Throughout this document, values are a machine-learned model's estimates of what the named functional would produce, not calculations or measurements. Some random noise has been added.

For the neutral binding energy (referenced to the two isolated neutral defects, positive if pairing is favoured) of a complex of one C atom in place of a host Ge atom and W at a site normally held by Si at nearest-neighbour separation in SiGe, ordered as zinc blende (the real alloy is random), ML-predicted HSE06 yields about 1.1 eV.
As for interstitial Cu added to a single C4V defect in Ge (Fd-3m), the interstitial binding energy (relative to the existing neutral cluster and a distant neutral interstitial, positive if bound) with ML-predicted HSE06 comes out at about 2.7 eV.
Property: pair binding energy (neutral charge states, negative if unbound); system: C at an interstitial site next to a substitutional Ru atom in silicon; ML-predicted HSE06 value: 1.5 eV.
Note that the ML-predicted HSE06 attachment energy (one extra neutral interstitial joining a neutral cluster, positive if bound) for an interstitial Na atom added to a vacancy with two S on neighbouring lattice sites in silicon is 2.5 eV.
Evaluating the pair binding energy (energy of the isolated neutral defects minus that of the neutral pair) for SiGe, ordered as zinc blende (the real alloy is random) with one Sc atom in an interstitial position sitting right next to Nb on the Ge sublattice with ML-predicted HSE06 gives 1.9 eV.
